BaGaAlTe<sub>4</sub> [P4/nbm, #125] / ML-GW (G₀W₀@r2SCAN) / estimated band gap: 2.12 eV
CdCa2O5 [Cmcm], interstitial O / ML-r2SCAN with HSE06 band edges (remark: further charges may be stable) / acceptor ionization energy (0/-): 1.70 eV